Estimated by a model fitted to DFT

ML-HSE06 gives the 0 state of diffusing P interstitials in SiC (space group P63mc) (4H) a migration barrier of 1.41 eV. ML-estimated HSE06 predicts that the Sc_Y-K_i complex in C-type Y2O3 has a charge-conserving binding energy for Sc_Y(-1) + K_i(0) → Sc_Y–K_i(-1) of 0.54 eV. ML-HSE06 predicts that Mn on the Zn sublattice and a single W atom replacing In on neighbouring sites in InGaZnO4 (space group P2/m) (an ordered alloy) has a pair binding energy at total charge +4 of -0.68 eV. ML-predicted HSE06 gives a Se atom occupying a N site next to a Li atom at an interstitial site in wurtzite AlN a binding energy for E_F pinned at the conduction band's bottom of 1.13 eV. ML-HSE06 gives a Fe_La substitution next to interstitial F in hexagonal La2O3 (remark: shallow levels aren't counted) a -1/-2 charge-state transition energy above the VBM of 2.86 eV. ML-estimated HSE06 predicts that the nearest-neighbour configuration of Zn occupying one B site and substitutional Ta on the B site in c-BN (remark: shallow levels aren't counted) has a +1/0 thermodynamic level (from VBM) of 3.92 eV. ML-estimated HSE06 gives the F vacancy immediately neighbouring a single P atom replacing Ca in fluorite CaF2 a binding energy of the pair in charge state -4 of 1.34 eV. ML-estimated HSE06 predicts that Nb on Si's site next to Y on Hf's site in HfSiO4 (space group I41/amd) has a binding energy of the pair in charge state -1 of 0.15 eV.